A fitted model's guesses for known or invented materials (not simulated directly)

We ran ML-r2SCAN+rVV10 with HSE06 band edges on a film of Bi(0001) on γ-LiAlO2-type LiAlO2(100) and found that its barrier height ΦBn is 2.78 eV. We ran ML-r²SCAN on a Mg2La contact to c-BN(001) and found that its interfacial energy is 2.69 J m⁻². We ran ML-r2SCAN+rVV10 on Rb2GeBr3Cl2F (P-1) and found that its effective mass of holes is 2.39 m0. When Au3Cu on diamond(110) is calculated with ML-r²SCAN, the interfacial energy is 4.66 J m⁻².